A fitted model's guesses (not first-principles results)

| compound | space group | system | method | remark | result |
|---|---|---|---|---|---|
| La$_3$Au$_3$Al$_8$ | C2/m | - | ML-r²SCAN | - | bulk elastic modulus 87 GPa |
| RuO$_2$(110) contact to 1L-WSe$_2$ | - | - | ML-r²SCAN+rVV10 with HSE06 band edges | this method failed a lab check | φ$_{Bn}$ 1.63 eV |
| NbNiGa | P6$_3$/mmc | - | ML-r²SCAN | - | orientation-averaged linear expansion coefficient α(300 K) 9.4 ×10⁻⁶ K⁻¹ |
| HgP | R-3m | substitutional Pt impurity at the P site | ML-HSE06 | further charges may be stable | (0/−) level relative to the valence band maximum 0.43 eV |
| Mg$_2$Fe$_3$(P$_2$O$_7$)$_2$·2H$_2$O | P2$_1$/c | - | ML-r²SCAN+U | - | predicted band gap 3.31 eV |
| a-Mo$_{56}$B$_{44}$ | - | - | ML-r²SCAN | a learned potential made the glass | ΔE$_f$ -0.11 eV per atom |
| Zr$_3$In$_2$N$_2$ | R-3m | - | ML-r²SCAN | - | bulk resistivity at room temperature 33.0 μΩ cm |
| AgMg(110) on a BeAl$_2$O$_4$(101) (olivine structure) substrate | - | - | ML-r²SCAN+rVV10 | this method failed a lab check | work of interfacial separation per unit area 1.34 J/m^2 |
| amorphous Fe$_{73}$B$_{18}$P$_9$ alloy | - | - | ML-r²SCAN | a learned potential made the glass | ρ 7.10 g/cc |
| C$_{12}$H$_{18}$N$_2$O$_4$ | P2$_1$ | - | ML-r²SCAN+U and HSE06 | - | electronic dielectric constant 2.49 |
| Sc3In on Ge(111) | - | - | ML-r²SCAN | - | interfacial energy σ -1.38 J/m^2 |
| amorphous 82.5SiO$_2$-14.4CaO-3.1P$_2$O$_5$ (mol%) | - | - | ML-r²SCAN+rVV10 | a learned potential made the glass | ρ 2.38 g/cc |